Predictions of a model fitted to DFT for known or invented materials.

ML-r2SCAN gives Zr and Ca on each other's sites in ZrCa2O7 (Pa-3) (charge: 0) a total energy change on exchanging the positions of two nearby atoms of 1.5 eV.
ML-r2SCAN gives Ni and Si on each other's sites in Ni8Al2Si (P4/mmm) (charge: 0) a total energy change on exchanging the positions of two nearby atoms of 0.7 eV.
ML-r2SCAN predicts that Fe and Ge on each other's sites in Sc2Fe3CoGe4 (Immm) (charge: 0) has a total energy change on exchanging the positions of two nearby atoms of 1.7 eV.
ML-r2SCAN gives Ir and Ga on each other's sites in LaIr4Ga6 (P-6m2) (charge: 0) a total energy change on exchanging the positions of two nearby atoms of 1.5 eV.
ML-r2SCAN predicts that Ge and Si on each other's sites in Hf4GeSi3 (P2_1/m) (charge: 0) has a total energy change on exchanging the positions of two nearby atoms of 0.0 eV.
ML-r2SCAN predicts that Ni and Ti on each other's sites in Ti2Ni4Cu3 (P-3m1) (charge: 0) has a total energy change on exchanging the positions of two nearby atoms of 0.9 eV.
ML-r2SCAN+rVV10 gives Cu and Ba on each other's sites in BaCuInP2 (C2/m) (charge: 0) a total energy change on exchanging the positions of two nearby atoms of 3.0 eV.
ML-r2SCAN+rVV10 predicts that Lu and Tl on each other's sites in TlLuSe2 (R-3m) (charge: 0) has a total energy change on exchanging the positions of two nearby atoms of 2.5 eV.
ML-r2SCAN gives La and Ca on each other's sites in LaCaPd2Ga2 (P-3m1) (charge: 0) a total energy change on exchanging the positions of two nearby atoms of 0.1 eV.
ML-r2SCAN+rVV10 predicts that Ge and Ba on each other's sites in Ba2GeSe4 (Ama2) (charge: 0) has a total energy change on exchanging the positions of two nearby atoms of 3.1 eV.
ML-r2SCAN gives Ag and Ga on each other's sites in silver gallium oxide (AgGaO2) (R-3m) (charge: 0) a total energy change on exchanging the positions of two nearby atoms of 5.6 eV.
ML-r2SCAN predicts that Ni and Y on each other's sites in Y2Mg2Ni (I4/mmm) (charge: 0) has a total energy change on exchanging the positions of two nearby atoms of 3.1 eV.